ML estimates for possibly hypothetical materials.

Formula & Theory & Remark & Work of separation [J/m²] \\
\hline
film of Fm-3m Pt (111) on P4/nmm Bi2OS2 (001) & ML-r2SCAN+rVV10 & this method failed a lab check & 1.75 \\
film of P21/c NdCuS2 (001) on Fm-3m Mg2Si (110) & ML-r2SCAN+rVV10 & this method failed a lab check & 1.02 \\
F-43m GaAs(110) on I4/mmm MoSi2(110) & ML-r2SCAN+rVV10 & this method failed a lab check & 1.59 \\
film of Pm-3m Rb3AuO (100) on Pmc21 AlGaN2 (100) [wurtzite (11-20)] & ML-r2SCAN+rVV10 & this method failed a lab check & 1.25 \\
Fm-3m VN(100) on C2/m TaTe2(20-1) & ML-r2SCAN+rVV10 & this method failed a lab check & 0.73 \\
film of P21212 Pd7Se4 (010) on P-3m1 Sr5Ta4O15 (0001) & ML-r2SCAN+rVV10 & this method failed a lab check & 0.89 \\
Fm-3m KBr(100) on Pm-3m VTc(110) & ML-r2SCAN+rVV10 & this method failed a lab check & 0.73 \\
I4/mmm CaO2(001) on Fd-3m Ge(100) & ML-r2SCAN+rVV10 & this method failed a lab check & 2.21 \\
Fm-3m KF(100) on Fd-3m ZrMo2(100) & ML-r2SCAN+rVV10 & this method failed a lab check & 0.96 \\
film of Pn-3m SiC2N4 (111) on Pnma YCuS2 (100) & ML-r2SCAN+rVV10 & this method failed a lab check & 0.98 \\
film of I4/mmm Ba4As2O (101) on Cmc21 Y3GaO6 (110) & ML-r2SCAN+rVV10 & this method failed a lab check & 1.14 \\
film of I4/mcm Ta2B (101) on P63/mmc Ru (10-10), lattice match 4 & ML-r2SCAN+rVV10 & this method failed a lab check & 5.74 \\